Rough figures, taken from calculations and perturbed at random.

The approximate r2SCAN+rVV10 with HSE06 band edges hole barrier from the lower sheet into the upper for the HfSe3/GaSe vdW heterojunction (remark: this method failed a lab check: barrier for holes) is -0.6 eV.
Next is the MoSi2N4/ZrSeS vdW heterojunction (remark: this method failed a lab check: barrier for holes), where approximate r2SCAN+rVV10 with HSE06 band edges puts the hole barrier from the lower sheet into the upper at -0.83 eV.
Using approximate r2SCAN+rVV10 with HSE06 band edges, we find that the hole barrier from the lower sheet into the upper for the Mo0.75W0.25S2/SiH vdW heterojunction (remark: this method failed a lab check: barrier for holes) is about 0.52 eV.
The hole barrier from the lower sheet into the upper for the HgI2/In2Se3-tet vdW heterojunction (remark: this method failed a lab check: barrier for holes), according to approximate r2SCAN+rVV10 with HSE06 band edges, is 0.87 eV.
The value we adopt for the approximate r2SCAN+rVV10 with HSE06 band edges hole barrier from the lower sheet into the upper of the GeH/PbI2 vdW heterojunction (remark: this method failed a lab check: barrier for holes) is about -1.6 eV.
In the approximate r2SCAN+rVV10 with HSE06 band edges description of the WSSe/HfS2 vdW heterojunction (remark: this method failed a lab check: barrier for holes), the hole barrier from the lower sheet into the upper is about -1.67 eV.
For a system consisting of the Mo0.5W0.5S2/WTeS vdW heterojunction (remark: this method failed a lab check: barrier for holes), the approximate r2SCAN+rVV10 with HSE06 band edges hole barrier from the lower sheet into the upper is 0.2 eV.
Note that the approximate r2SCAN+rVV10 with HSE06 band edges hole barrier from the lower sheet into the upper for GaS on SiH (remark: this method failed a lab check: barrier for holes) is 1.2 eV.
